Task: estimate the ML-HSE06 result for a vacant gold site in AgAuAl$_2$Te$_4$ in No. 121 (remark: further charges may be stable).
Answer: transition level ε(1-/0) measured from the VBM 0.03 eV

Q: What does ML-r2SCAN+rVV10 with HSE06 band edges give for Tl on Pr's site in TlPrTe2 in R-3m (remark: further charges may be stable; 4f levels left out)?
A: The transition level ε(1-/0) measured from the VBM is 0.00 eV.

Task: estimate the ML-r2SCAN with HSE06 band edges result for nickel on the carbon site in rubidium tetracyanoborate in No. 88 (remark: further charges may be stable).
Answer: transition level ε(1-/0) measured from the VBM 4.86 eV

Q: What does ML-r2SCAN+rVV10 with HSE06 band edges give for a tin-on-sulfur antisite defect in Mn$_2$SnS$_4$ in No. 65 (remark: further charges may be stable)?
A: The transition level ε(1-/0) measured from the VBM is 1.22 eV.

Q: What does ML-HSE06 give for the oxygen self-interstitial in MgZr$_3$TiO$_9$ in No. 12 (remark: further charges may be stable)?
A: The transition level ε(1-/0) measured from the VBM is 2.34 eV.

Q: What does ML-r2SCAN+rVV10 with HSE06 band edges give for interstitial H in HfS2 in P63/mmc (remark: further charges may be stable)?
A: The transition level ε(1-/0) measured from the VBM is 1.80 eV.

Q: What does ML-r2SCAN with HSE06 band edges give for a vacant sodium site in NaSr$_2$Si$_3$O$_8$(OH) in No. 2 (remark: further charges may be stable)?
A: The transition level ε(1-/0) measured from the VBM is 1.78 eV.

Q: What does ML-HSE06 give for Ga on N's site in GaAl4N5 in R3m (remark: further charges may be stable)?
A: The transition level ε(1-/0) measured from the VBM is 3.62 eV.

Task: estimate the ML-r2SCAN+rVV10 with HSE06 band edges result for nitrogen on the selenium site in Ag$_2$CdGeTe$_2$Se$_2$ in No. 5 (remark: further charges may be stable).
Answer: transition level ε(1-/0) measured from the VBM 0.06 eV

Q: What does ML-r2SCAN with HSE06 band edges give for a vacant magnesium site in MgGeAsP in No. 9 (remark: further charges may be stable)?
A: The transition level ε(1-/0) measured from the VBM is 0.42 eV.

Q: What does ML-HSE06 give for barium on the calcium site in CaPdP$_2$O$_7$ in No. 74 (remark: further charges may be stable)?
A: The transition level ε(1-/0) measured from the VBM is 2.37 eV.

Q: What does ML-r2SCAN+rVV10 with HSE06 band edges give for nitrogen on the tellurium site in magnesium ditelluride in No. 205 (remark: further charges may be stable)?
A: The transition level ε(1-/0) measured from the VBM is 0.05 eV.

Q: What does ML-HSE06 give for iron on the magnesium site in anti-bixbyite magnesium phosphide (remark: further charges may be stable)?
A: The transition level ε(1-/0) measured from the VBM is 2.12 eV.

Q: What does ML-HSE06 give for chromium on the aluminum site in AlGeSe in No. 166 (remark: further charges may be stable)?
A: The transition level ε(1-/0) measured from the VBM is 0.56 eV.

Q: What does ML-DD-RSH-CAM give for O vacancy in Mg4SeO3 in R3m (remark: further charges may be stable)?
A: The transition level ε(1-/0) measured from the VBM is 4.40 eV.

Task: estimate the ML-HSE06 result for a rubidium-on-fluorine antisite defect in RbNaGeF$_6$ in No. 149 (remark: further charges may be stable).
Answer: transition level ε(1-/0) measured from the VBM 7.61 eV

Task: estimate the ML-DD-RSH-CAM result for Li on Mg's site in MgHgSe2 in P3m1 (remark: further charges may be stable).
Answer: transition level ε(1-/0) measured from the VBM 0.15 eV

Q: What does ML-r2SCAN with HSE06 band edges give for lithium on the zinc site in Sr$_2$ZnS$_3$ in No. 62 (remark: further charges may be stable)?
A: The transition level ε(1-/0) measured from the VBM is 0.51 eV.

Task: estimate the ML-DD-RSH-CAM result for lithium on the magnesium site in magnesium germanide in No. 225 (remark: further charges may be stable).
Answer: transition level ε(1-/0) measured from the VBM 0.01 eV

Q: What does ML-r2SCAN with HSE06 band edges give for Li on Mg's site in MgAl2SiN4 in I-42m (remark: further charges may be stable)?
A: The transition level ε(1-/0) measured from the VBM is 1.45 eV.

Q: What does ML-r2SCAN with HSE06 band edges give for hafnium on the yttrium site in cubic KY$_3$F$_{10}$ (remark: further charges may be stable)?
A: The transition level ε(1-/0) measured from the VBM is 8.40 eV.

Q: What does ML-DD-RSH-CAM give for tungsten on the tantalum site in yttrium tantalate in No. 15 (remark: further charges may be stable)?
A: The transition level ε(1-/0) measured from the VBM is 5.10 eV.

Q: What does ML-r2SCAN+rVV10 with HSE06 band edges give for Ga on Cl's site in ScOCl in Pmmn (remark: further charges may be stable)?
A: The transition level ε(1-/0) measured from the VBM is 4.04 eV.

Task: estimate the ML-r2SCAN with HSE06 band edges result for a sulfur-on-zinc antisite defect in ordered ZnSe$_{0.75}$S$_{0.25}$ in No. 215 (remark: further charges may be stable).
Answer: transition level ε(1-/0) measured from the VBM 1.68 eV

Q: What does ML-HSE06 give for N on Hf's site in Hf3N4 in Fd-3m (remark: further charges may be stable)?
A: The transition level ε(1-/0) measured from the VBM is 1.26 eV.

Task: estimate the ML-r2SCAN with HSE06 band edges result for interstitial Ge in BaSrGe in P4/nmm (remark: further charges may be stable).
Answer: transition level ε(1-/0) measured from the VBM 0.41 eV

Q: What does ML-HSE06 give for oxygen on the phosphorus site in Na$_3$BP$_2$ in No. 14 (remark: further charges may be stable)?
A: The transition level ε(1-/0) measured from the VBM is 2.17 eV.

Task: estimate the ML-HSE06 result for Ca on U's site in Tl4CaU3O12 in Im-3m (remark: further charges may be stable).
Answer: transition level ε(1-/0) measured from the VBM 0.50 eV

Q: What does ML-r2SCAN with HSE06 band edges give for a vacant gadolinium site in GdHfF$_7$ in No. 4 (remark: further charges may be stable)?
A: The transition level ε(1-/0) measured from the VBM is 2.50 eV.

Q: What does ML-r2SCAN+rVV10 with HSE06 band edges give for lithium on the calcium site in calcium selenide in No. 225 (remark: further charges may be stable)?
A: The transition level ε(1-/0) measured from the VBM is 0.29 eV.

Task: estimate the ML-HSE06 result for gallium on the phosphorus site in ZnSnAsP in No. 24 (remark: further charges may be stable).
Answer: transition level ε(1-/0) measured from the VBM 0.51 eV